Task: estimate the ML-r2SCANh, of the electrons alone, at long wavelengths result for ZnW3O7 (space group R-3).
Answer: refractive index 2.47

Task: estimate the ML-r2SCAN, of the electrons alone, at long wavelengths result for Ag2BeSnS4 (space group Pmn21).
Answer: refractive index 2.57

Q: What does ML-HSE06 give for ordered Li0.5Na1.5MoO4 (space group P63mc)?
A: The refractive index is 1.642.

Q: What does ML-r2SCAN give for ZrAsO4 (space group I41/amd)?
A: The refractive index is 2.04.

Q: What does ML-HSE06 give for Mg3CdS4 (space group I4/mmm)?
A: The refractive index is 2.34.

Task: estimate the ML-HSE06, of the electrons alone, at long wavelengths result for Ra3Al4O9 (space group R3).
Answer: refractive index 1.71

Task: estimate the ML-r2SCAN, of the electrons alone, at long wavelengths result for BiTiS4 (space group I41md).
Answer: refractive index 3.85

Task: estimate the ML-r2SCAN+U and HSE06 result for FeScF5 (space group C2/c).
Answer: refractive index 1.486

Task: estimate the ML-r2SCAN result for AgHg2InS4 (space group P-62m).
Answer: refractive index 2.83

Task: estimate the ML-r2SCAN result for Ca2LaNbInReTe5 (space group R3m).
Answer: refractive index 3.59

Task: estimate the ML-HSEsol, of the electrons alone, at long wavelengths result for MgZn2P2 (space group P-3m1).
Answer: refractive index 3.18

Q: What does ML-HSE06 give for Ho2TiO4Te (space group Pbcm)?
A: The refractive index is 2.47.

Task: estimate the ML-r2SCAN+U and HSE06 result for Cd3TiO4 (space group P212121).
Answer: refractive index 2.40

Q: What does ML-r2SCAN, of the electrons alone, at long wavelengths give for BaScAsF2 (space group P63mc)?
A: The refractive index is 2.48.

Task: estimate the ML-HSE06 result for BaMg5As4 (space group P-3m1).
Answer: refractive index 2.91

Q: What does ML-r2SCAN, of the electrons alone, at long wavelengths give for Y2IrNb3O12 (space group P21/c)?
A: The refractive index is 2.50.

Task: estimate the ML-r2SCAN and r2SCAN+rVV10 result for Sr5Sb3F (space group I4/mcm).
Answer: refractive index 2.90

Q: What does ML-HSE06 give for Rb2PbCu(CO2)6 (space group P-1)?
A: The refractive index is 1.638.

Task: estimate the ML-r2SCAN result for ZnP2 (space group P43212).
Answer: refractive index 3.00

Task: estimate the ML-HSE06 result for ordered Mg0.5Cd0.5SiP2 (space group I-4).
Answer: refractive index 2.88

Q: What does ML-HSE06 give for RuSiAs3S11 (space group R-3c)?
A: The refractive index is 2.52.

Task: estimate the ML-r2SCAN and HSE06 result for CuNiP2O7 (space group P-1).
Answer: refractive index 1.77

Task: estimate the ML-r2SCAN result for Ca2HfO4 (space group P3m1).
Answer: refractive index 1.90

Task: estimate the ML-HSE06 result for Rb2PdF4 (space group P4/mmm).
Answer: refractive index 1.445

Task: estimate the ML-r2SCAN result for Nb2CoIrGe2 (space group Pm).
Answer: refractive index 4.49

Task: estimate the ML-r2SCANh, of the electrons alone, at long wavelengths result for ordered NpOBr0.5Cl0.5 (space group P4mm).
Answer: refractive index 2.20

Q: What does ML-r2SCANh, of the electrons alone, at long wavelengths give for C13H17BrN2O (space group P21)?
A: The refractive index is 1.637.

Task: estimate the ML-HSE06 result for Ag2TiTeO6 (space group Pnn2).
Answer: refractive index 2.12

Task: estimate the ML-r2SCAN result for Dy3AsO3 (space group C2/m).
Answer: refractive index 2.63

Task: estimate the ML-HSE06 result for B2CaPtO6 (space group P21/c).
Answer: refractive index 1.97

Task: estimate the ML-HSE06 result for MgBeCdSO2 (space group Fdd2).
Answer: refractive index 2.00

Task: estimate the ML-HSE06 result for In2CrTiF8 (space group P-1).
Answer: refractive index 1.86